crystal; space group; method; least unscreened plasma energy over polarisations [eV]
Zr₂FePt₃; R3̄m; ML-r²SCAN; 3.1